Surrogate-model predictions

| Formula | Functional | Remark | Work of separation (WoS) [J/m2] |
|---|---|---|---|
| R-3m Ba2NF(10-14) on P-43m Cu3TaS4(100) | estimated r2SCAN+rVV10 | - | 1.44 |
| TiSi<sub>2</sub>(021) (Cmcm)/Ba<sub>2</sub>NF(0001) junction | estimated r2SCAN+rVV10 | this method failed a lab check: work of separation | 0.89 |
| Fm-3m Pb(100) on P42/mnm SnO2(100) | estimated r2SCAN+rVV10 | this method failed a lab check: work of separation | 0.62 |
| Fm-3m Al(111) on P-3m1 HfTe2(0001) | estimated r2SCAN+rVV10 | - | 0.43 |
| NdPt<sub>2</sub>(111)/CrB<sub>4</sub>(001) junction | estimated r2SCAN+rVV10 | - | 3.8 |
| Pnma Co2Si(101) on I4/mmm Rb2HgO2(101) | estimated r2SCAN+rVV10 | this method failed a lab check: work of separation | 0.49 |
| NiSb(10-10)/SnS(100) junction | estimated r2SCAN+rVV10 | this method failed a lab check: work of separation | 0.41 |
| PbF<sub>2</sub>(110)/SrMg<sub>2</sub>Bi<sub>2</sub>(0001) junction | estimated r2SCAN+rVV10 | - | 0.95 |